Rough figures, taken from calculations and perturbed at random

With approximate hybrid DFT (HSE06), we obtain for Ca on Al's site next to Ge on Al's site in wurtzite AlN (space group P63mc) a binding energy (positive if they attract) (Ca_Al(-1) + Ge_Al(-1) → Ca_Al–Ge_Al(-2)) of -0.31 eV.